Output of a DFT surrogate for possibly hypothetical materials:

ML-r²SCAN run on TaAlSrBaO6 (P4/nmm) finished: effective mass (holes) = 1.7 mₑ
ML-HSE06 with spin–orbit coupling run on junction between In0.875Al0.125P and GaAs, (001) orientation, at the in-plane lattice constant of GaAs (remark: this method failed a lab check) finished: valence-band offset (In0.875Al0.125P minus GaAs) = -0.4 eV
ML-r2SCAN with HSE06 band edges run on RbZn2BO3Cl2 (R32), Be_B center (remark: further charges may be stable) finished: (0/−) thermodynamic transition level above the valence band edge = 2.0 eV
ML-r²SCAN run on a-CuBiGe (atomic ratio Cu:Bi:Ge = 42:25:33) (remark: a learned potential made the glass) finished: static relative permittivity = 24